Values estimated by a neural network:

## Ba3Zn6Cu6Ag6Sb2(10-11) surface in P-62m, No. 189
ML-DFT-r2SCAN results
γ_surf: 0.78 J m⁻²